Formula; Symmetry; Theory; Effective hole mass [mₑ]
Ba2PbO8H8; Cmcm, No. 63; ML-r²SCAN; 5.1